Read every value below as a machine-learned estimate of what the stated method would give, not as a calculation or measurement. Some random noise has been added.

According to ML-predicted r2SCAN+rVV10, the work of separation for Ta2C (0001) covered first with 2.8e14 atoms/cm² of O and then with Al3Sc (111) (remark: this method has passed no lab check, and failed one on pairs that react) equals 3.1 J/m2.
According to ML-predicted r2SCAN+rVV10, the interfacial work of separation for Li (110) on TaN-ended Ta2N (-12-11) with Cl at 9.8 atoms per nm² between them (remark: this method has passed no lab check, and failed one on pairs that react) equals about 1.3 J/m2.
For the binding energy (positive if they attract) (between neutral defects) of the complex formed by substitutional N on the O site and substitutional Nb on the Ti site in tetragonal strontium titanate, ML-predicted HSE06 hybrid DFT yields about 2.60 eV.
Our ML-predicted r2SCAN meta-GGA estimate of the interface segregation energy (lowest-energy interface site minus semiconductor bulk site) for the HfO2/Si (100) interface with substitutional Mg (remark: an idealized interface; a learned potential made the glass) is -1.88 eV.
What does ML-predicted HSE06 hybrid DFT give for the binding energy for neutral defects (positive if bound) of the (F_O + S_i) complex in cubic scandium oxide? about 3.23 eV.
The ML-predicted r2SCAN+rVV10 data give the separation energy per unit area (after relaxation, impurity kept on the side that minimizes the energy) for the Cu (111)/LiNbO3 (11-20) boundary decorated with Si at 1/3 monolayer coverage (remark: this method failed a lab check: a work of adhesion's change between two substrates) as 1.0 J/m2.
The pair binding energy (positive = bound) for neutral defects that ML-predicted HSE06 hybrid DFT assigns to an O–H defect pair (Oᵢ–H_Ge) in zinc-blende SiGe (ordered arrangement of the alloy atoms) is 2.58 eV.
System: interstitial cobalt adjacent to an indium vacancy in CuAu-I ordered InGaAs2 (an ordered alloy); functional: ML-predicted HSE06 hybrid DFT; pair binding energy for neutral defects (energy released on pairing): about 3.0 eV.
Our ML-predicted HSE06 hybrid DFT estimate of the pair binding energy (isolated defects minus complex) for neutral pair from neutral constituents for the Au<sub>i</sub>–As<sub>S</sub> pair in 2H-moly disulfide (P6<sub>3</sub>/mmc) is 0.7 eV.
If ML-predicted r2SCAN+rVV10 is used for the Cu (111)/Cu2O (111) boundary decorated with S at a coverage of 0.81 ML (remark: this method failed a lab check: a work of adhesion's change between two substrates), the resulting interfacial work of separation (both surfaces relaxed, impurity retained by the one that binds it more strongly) is about 0.88 J/m2.
Within ML-predicted r2SCAN meta-GGA, the relaxed work of adhesion for the In (101)-on-Ta2C (0001) interface carrying P at a coverage of 3/4 ML (remark: not checked against measurements) comes to 0.9 J/m2.
In ML-predicted r2SCAN meta-GGA, the interfacial work of separation (both surfaces relaxed, impurity retained by the one that binds it more strongly) associated with the Ru (0001)/Y2SiO5 (-111) interface after the addition of Mn at 2.6 atoms per nm² (remark: not checked against measurements) is about 1.1 J/m2.
The short answer is that the ML-predicted r2SCAN+rVV10 relaxed adhesion energy (work per area to split the interface, minimized over which surface keeps the impurity) for TiN (001) on quartz-structured SiO2 (0001) with Al at an areal density of 9.7 nm^-2 trapped beneath the film (remark: this method failed a lab check: a work of adhesion's change between two substrates) is 0.3 J/m2.
For LiNbO3 (11-20) covered first with 3.7e14 atoms/cm² of N and then with Rh (001) (remark: this method failed a lab check: a work of adhesion's change between two substrates), we find the ML-predicted r2SCAN+rVV10 work of adhesion (energy per area to part the interface into relaxed surfaces, leaving the impurity where the energy is lower) to be 1.1 J/m2.
In the ML-predicted HSE06 hybrid DFT description of a Te–Hf defect pair (Te_O–Hf_Zr) in zircon (ZrSiO4), the Eb for neutral pair from neutral constituents (positive if bound) is 0.21 eV.
For the S(i)–C(As) complex in cubic boron monoarsenide (F-43m, No. 216), the binding energy of the complex (isolated defects minus complex) for neutral pair from neutral constituents expected from ML-predicted HSE06 hybrid DFT is 3.4 eV.
